Estimated by a model fitted to DFT

Q: What does ML-r²SCAN+rVV10 give for tetragonal Cu₂ZnGeS₄(001) grown on ferroelectric orthorhombic HfO₂(100)?
A: The W_sep is 1.03 J m⁻².